# Neural-network predictions for known or invented materials (not first-principles results)

TiSb₂(101) [I4/mcm]/LiZnN(110) [F4̄3m] | ML-r2SCAN+rVV10 with HSE06 band edges (remark: this method failed a lab check) | electron injection barrier 0.4 eV
Hf₅Ge₃(101̄0) [P6₃/mcm]/BN(0001) [P6₃/mmc], coincidence cell 2 | ML-r2SCAN+rVV10 with HSE06 band edges (remark: this method failed a lab check) | electron injection barrier 1.8 eV
C2/m Ta2Te3(20-1) on Cmc21 Bi2GeO5(100) | ML-r2SCAN+rVV10 with HSE06 band edges (remark: this method failed a lab check) | electron injection barrier 0.7 eV
Ta(100) [Im3̄m]/ZnSe(100) [F4̄3m] | ML-r2SCAN+rVV10 with HSE06 band edges (remark: this method failed a lab check) | electron injection barrier 1.1 eV
ZrTe₃(101̄) [P2₁/m]/ScAlCO(101̄1) [R3̄m] | ML-r2SCAN+rVV10 with HSE06 band edges (remark: this method failed a lab check) | electron injection barrier 0.9 eV
SrAg₅(112̄1) [P6/mmm]/Pb₃O₄(110) [Pbam] | ML-r2SCAN+rVV10 with HSE06 band edges (remark: this method failed a lab check) | electron injection barrier 0.1 eV
Ru(0001) [P6₃/mmc]/FeP₂(010) [Pnnm] | ML-r2SCAN+rVV10 with HSE06 band edges (remark: this method failed a lab check) | electron injection barrier 0.3 eV
PrMg(110) [Pm3̄m]/GeO₂(100) [P4₂/mnm] | ML-r2SCAN+rVV10 with HSE06 band edges (remark: this method failed a lab check; 4f levels left out) | electron injection barrier -0.3 eV
Cr₂AlC(0001) [P6₃/mmc]/Sb₂Se₃(100) [Pnma] | ML-r2SCAN+rVV10 with HSE06 band edges (remark: this method failed a lab check) | electron injection barrier 0.7 eV
I41/amd MoB(001) on I4/mmm Sr4As2O(001) | ML-r2SCAN+rVV10 with HSE06 band edges (remark: this method failed a lab check) | electron injection barrier 0.5 eV
Pm(0001) [P6₃/mmc]/4H SiC(101̄0), coincidence cell 3 | ML-r2SCAN+rVV10 with HSE06 band edges (remark: this method failed a lab check; 4f levels left out) | electron injection barrier 1.8 eV
YPt₃(100) [Pm3̄m]/CuPN₂(110) [I4̄2d], coincidence cell 2 | ML-r2SCAN+rVV10 with HSE06 band edges (remark: this method failed a lab check) | electron injection barrier 2.1 eV
TiSi₂(111) [Fddd]/ZnSnP₂(101) [I4̄2d] | ML-r2SCAN+rVV10 with HSE06 band edges (remark: this method failed a lab check) | electron injection barrier 0.9 eV
Pm-3n W(110) on C2/c GdNbO4(010) | ML-r2SCAN+rVV10 with HSE06 band edges (remark: this method failed a lab check; 4f levels left out) | electron injection barrier 0.8 eV
PtCoO₂(0001) [R3̄m]/BP(110) [F4̄3m] | ML-r2SCAN+rVV10 with HSE06 band edges (remark: this method failed a lab check) | electron injection barrier 1.3 eV
CoSi₂(110) [Fm3̄m]/GaTe(201̄) [C2/m] | ML-r2SCAN+rVV10 with HSE06 band edges (remark: this method failed a lab check) | electron injection barrier 0.9 eV
Hf₃AlN(021) [Cmcm]/SrBi₂O₄(100) [C2/m] | ML-r2SCAN+rVV10 with HSE06 band edges (remark: this method failed a lab check) | electron injection barrier 0.3 eV
Ho(101̄0) [P6₃/mmc]/NaMgF₃(001) [Pnma] | ML-r2SCAN+rVV10 with HSE06 band edges (remark: this method failed a lab check; 4f levels left out) | electron injection barrier 1.9 eV
I4/m Ti5Se4(110) on Pmn21 Cu2HgSiSe4(110) | ML-r2SCAN+rVV10 with HSE06 band edges (remark: this method failed a lab check) | electron injection barrier 0.1 eV
ThP(100) [Fm3̄m]/Mg₂GeO₄(110) [Fd3̄m] | ML-r2SCAN+rVV10 with HSE06 band edges (remark: this method failed a lab check) | electron injection barrier 1.0 eV
ZrTe(112̄0) [P6̄m2]/AgInO₂(011̄2) [R3̄m] | ML-r2SCAN+rVV10 with HSE06 band edges (remark: this method failed a lab check) | electron injection barrier -0.2 eV
P-62m Pd2Si(0001) on P42/mnm GeO2(100) | ML-r2SCAN+rVV10 with HSE06 band edges (remark: this method failed a lab check) | electron injection barrier -0.1 eV
Mo₃Ga(110) [Pm3̄n]/BaTiO₃(112̄0) [R3m] | ML-r2SCAN+rVV10 with HSE06 band edges (remark: this method failed a lab check) | electron injection barrier 0.2 eV
Ca(111) [Fm3̄m]/Tm₂O₂S(0001) [P3̄m1] | ML-r2SCAN+rVV10 with HSE06 band edges (remark: this method failed a lab check; 4f levels left out) | electron injection barrier 0.4 eV
Pnma Pt2Ge3(100) on P-3m1 SrZn2N2(0001) | ML-r2SCAN+rVV10 with HSE06 band edges (remark: this method failed a lab check) | electron injection barrier 0.8 eV
TmAu(100) [Pm3̄m]/GeTe(100) [Fm3̄m], coincidence cell 2 | ML-r2SCAN+rVV10 with HSE06 band edges (remark: this method failed a lab check; 4f levels left out) | electron injection barrier 0.2 eV
In(110) [I4/mmm]/Si₃Ge(112) [P4̄m2] [diamond structure (110)] | ML-r2SCAN+rVV10 with HSE06 band edges (remark: this method failed a lab check) | electron injection barrier 0.5 eV
Cu(111) [Fm3̄m]/ScN(100) [Fm3̄m] | ML-r2SCAN+rVV10 with HSE06 band edges (remark: this method failed a lab check) | electron injection barrier 0.0 eV
IrSi(011) [Pnma]/HfO₂(001) [P4₂/nmc], coincidence cell 2 | ML-r2SCAN+rVV10 with HSE06 band edges (remark: this method failed a lab check) | electron injection barrier 1.6 eV
Pm-3m TmTl(111) on I4/mmm Bi2O2Te(101) | ML-r2SCAN+rVV10 with HSE06 band edges (remark: this method failed a lab check; 4f levels left out) | electron injection barrier -0.7 eV
TaN(101̄1) [P6̄2m]/MgTiO₃(0001) [R3̄] | ML-r2SCAN+rVV10 with HSE06 band edges (remark: this method failed a lab check) | electron injection barrier 0.8 eV
I4/mmm TiAl3(001) on Amm2 La4O4Se3(010) | ML-r2SCAN+rVV10 with HSE06 band edges (remark: this method failed a lab check) | electron injection barrier 0.4 eV